Estimated by a model fitted to DFT

According to ML-predicted hybrid DFT (HSE06), Ag on Zn's site next to interstitial Be in wurtzite ZnO (P63mc) has a pairing energy (Fermi level in the middle of the gap, energy released on pairing) of 1.71 eV.
At the surrogate hybrid DFT (HSE06) level, the (v$_\text{Zn}$ + O$_\text{i}$) complex in zinc-blende ZnS shows a pairing energy (neutral pair from neutral constituents, energy released on pairing) of 1.39 eV.